Surrogate-model predictions

Within ML-r2SCAN+rVV10, Be(0001)/MoC(10$\bar{1}$0) (tungsten carbide structure) (remark: this method has passed no lab check, and failed one on pairs that react) is found to have a work of separation of 4.48 J/m². rhombohedral PdCoO$_2$(01$\bar{1}$2)/orthorhombic Pt$_2$Ge$_3$(100) was studied in ML-r2SCAN+rVV10, where its work of separation equals 2.11 J/m². Cmcm YSi(010) on Pnma Pt3Ge2(001) was studied in ML-r2SCAN+rVV10, where its work of separation equals 2.3 J/m². Within ML-r2SCAN+rVV10, cubic Nb$_3$Pt(100)/ferroelectric orthorhombic ZrO$_2$(100) (remark: this method failed a lab check: work of separation) is found to have a work of separation of 2.84 J/m². Within ML-r2SCAN+rVV10, Pm-3m CoGa(110) on P4/mmm FeNi(100) is found to have a work of separation of 3.73 J/m². Within ML-r2SCAN+rVV10, Fm-3m Co2MnGa(100) on Pm-3m VIr3(100) is found to have a work of separation of 5.95 J/m². Within ML-r2SCAN+rVV10, orthorhombic RuAs$_2$(101)/cubic GeTe(100) is found to have a work of separation of 1.66 J/m². tetragonal LaOCl(001)/tetragonal YPO$_4$(110) was studied in ML-r2SCAN+rVV10, where its work of separation equals 0.46 J/m². tetragonal Ta$_4$N$_5$(100)/tetragonal La$_2$O$_2$Te(101) was studied in ML-r2SCAN+rVV10 (remark: this method failed a lab check: work of separation), where its work of separation equals 1.4 J/m². hexagonal Zr(0001)/orthorhombic SrNbO$_3$(010) was studied in ML-r2SCAN+rVV10, where its work of separation equals 2.92 J/m². Within ML-r2SCAN+rVV10, W(110)/Ti-terminated CaTiO$_3$(010) (orthorhombic perovskite structure) (remark: this method failed a lab check: a work of adhesion's change between two substrates) is found to have a work of separation of 2.67 J/m². Within ML-r2SCAN+rVV10, cubic CoAl(100)/tetragonal ZnCN$_2$(100) (remark: this method failed a lab check: work of separation) is found to have a work of separation of 1.99 J/m². Within ML-r2SCAN+rVV10, tetragonal CoSn$_2$(101)/tetragonal ZrS(001) is found to have a work of separation of 0.56 J/m². fluorite ThO$_2$(110)/rhombohedral KErS$_2$(10$\bar{1}$4) was studied in ML-r2SCAN+rVV10, where its work of separation equals 1.08 J/m². Within ML-r2SCAN+rVV10, P4/nmm LaCuOS(102) on Fm-3m CaO(100) is found to have a work of separation of 0.69 J/m². Within ML-r2SCAN+rVV10, Cmcm NiB(010) on Cmcm Fe3Al2Si4(001) is found to have a work of separation of 3.69 J/m².